Estimates for ideal, clean interfaces

- Pnma IrSi(011) grown on P63/m Ti3Se4(11-20): estimated r2SCAN+rVV10 work of separation W_sep 1 J/m2
- Pnma TiB(101) grown on R-3m Bi(0001): estimated r2SCAN+rVV10 work of separation W_sep 2.2 J/m2
- Pm-3m CuAu3(100) on Pnnm In4Se3(100): estimated r2SCAN+rVV10 (remark: this method failed a lab check: work of separation) work of separation W_sep 1.5 J/m2
- Cmcm SnSe(010) grown on Fdd2 Sr3P4(100): estimated r2SCAN+rVV10 work of separation W_sep 0.6 J/m2
- P63/mmc BaAgP(11-20) grown on C2/m Sb2AsS2(20-1): estimated r2SCAN+rVV10 work of separation W_sep 0.8 J/m2
- Fd-3m PrPt2(110) grown on Pnna SnWO4(010): estimated r2SCAN+rVV10 (remark: this method failed a lab check: work of separation) work of separation W_sep 2 J/m2
- I4/mmm MoSi2(101) grown on I4/mmm TaNi2(110): estimated r2SCAN+rVV10 work of separation W_sep 4.4 J/m2
- TiN(001) on B-ended VB2(0001) (aluminium diboride structure): estimated r2SCAN+rVV10 (remark: this method has passed no lab check, and failed one on pairs that react) work of separation W_sep 2.6 J/m2
- Pm-3m CuAu3(100) grown on P4/nmm CaHBr(001): estimated r2SCAN+rVV10 (remark: this method failed a lab check: work of separation) work of separation W_sep 0.4 J/m2
- I4/m Hf5Te4(100) grown on Im-3m Mo(110): estimated r2SCAN+rVV10 work of separation W_sep 2 J/m2
- I4/mcm Zr2Si(211) grown on Pm-3m LaSn3(110): estimated r2SCAN+rVV10 work of separation W_sep 2.3 J/m2
- P63/mmc Cd(0001) on Fm-3m ZrO2(111): estimated r2SCAN+rVV10 (remark: this method failed a lab check: work of separation) work of separation W_sep 0.5 J/m2
- Fm-3m Pt(100) on Im-3m W(110): estimated r2SCAN+rVV10 work of separation W_sep 5.9 J/m2
- Ga(010) on Ti-ended TiB2(0001) (aluminium diboride structure): estimated r2SCAN+rVV10 (remark: this method has passed no lab check, and failed one on pairs that react) work of separation W_sep 4 J/m2
- I4/mmm ZrH2(101) on Fm-3m Au(111): estimated r2SCAN+rVV10 work of separation W_sep 2.3 J/m2
- P63/mmc Ru(10-10) on P21212 Pd7Se4(010): estimated r2SCAN+rVV10 work of separation W_sep 3.3 J/m2
- F-43m BN(111)A grown on P21/m TiS3(001): estimated r2SCAN+rVV10 work of separation W_sep 0.4 J/m2
- P63/mmc Dy(10-11) grown on P-62m TaN(11-20): estimated r2SCAN+rVV10 work of separation W_sep 3.6 J/m2
- Fddd TiGe2(111) grown on I4/m Zr5Te4(110): estimated r2SCAN+rVV10 work of separation W_sep 1.1 J/m2
- I4/mmm In(001) on Fm-3m VH2(111): estimated r2SCAN+rVV10 work of separation W_sep 1.2 J/m2
- R-3m RbLuSe2(0001) grown on I-42d AgGaSe2(101): estimated r2SCAN+rVV10 work of separation W_sep 0.3 J/m2
- Fm-3m InTe(100) grown on P63/mmc Co(0001): estimated r2SCAN+rVV10 work of separation W_sep 1.7 J/m2
- Fd-3m LaPt2(111) grown on Cmcm CaAg(001): estimated r2SCAN+rVV10 work of separation W_sep 1.9 J/m2
- C2/m TaSb2(001) on P4132 Nb3Al2C(110): estimated r2SCAN+rVV10 work of separation W_sep 3.7 J/m2